{"formula": "HfPd2O", "sg": "Cmmm", "case": "neutral Pd vacancy, Pd-rich", "xc": "ML-DFT-r2SCAN", "formation energy E_f [eV]": 1.2}
{"formula": "a-Zr0.5Ho0.5O1.27N0.32 on an AlGaAs2 substrate", "xc": "ML-r2SCAN with hybrid band edges", "remark": "a learned potential made the glass; this method failed a lab check; 4f levels left out", "CBM of Zr0.5Ho0.5O1.27N0.32 relative to AlGaAs2 [eV]": 0.8}
{"formula": "CaBiRuO6", "sg": "P-31c", "case": "(0001) surface, from the bulk band edges", "xc": "ML-DFT-HSE06", "ionization energy [eV]": 7.9}
{"formula": "Mn2GeO5", "sg": "No. 62", "xc": "ML-DFT-r2SCAN", "high-frequency dielectric constant ε∞": 4.9}
{"formula": "Y6C2OS3(001)", "sg": "No. 12", "xc": "ML-DFT-r2SCAN", "meta-GGA (r2SCAN) adsorption energy for *H [eV]": -1.1}
{"formula": "Y6Er4Al9N19", "sg": "Pnma", "xc": "ML-DFT-r2SCAN", "high-frequency dielectric constant ε∞": 6.2}
{"formula": "amorphous hafnium niobium lanthanum oxide (Nb/(Hf+Nb+La) = 0.2, La/(Hf+Nb+La) = 0.12)", "xc": "ML-r2SCAN+rVV10", "remark": "a learned potential made the glass", "Young's modulus E [GPa]": 124}
{"formula": "monolayer GaSe on Sb(01-12)", "xc": "ML-r2SCAN+rVV10 with HSE06 band edges", "remark": "this method failed a lab check", "n-type Schottky barrier [eV]": 0.9}
{"formula": "CrTaN2", "sg": "P4/mmm", "case": "neutral N vacancy, N-rich", "xc": "ML-DFT-r2SCAN", "formation energy E_f [eV]": 1.5}
{"formula": "YCu2 on 6H-SiC(0001)", "xc": "ML-r2SCAN with HSE06 band edges", "remark": "this method failed a lab check", "n-type Schottky barrier [eV]": 1.1}
{"formula": "IrCoTa2Ge2", "sg": "No. 6", "xc": "ML-DFT-r2SCAN", "K0 [GPa]": 213}
{"formula": "NiCoCr3GeC", "sg": "No. 216", "case": "C vacancy (V(C)) diffusion, path: the easiest", "xc": "ML-r2SCAN on a learned potential's paths", "activation energy for migration [eV]": 3.0}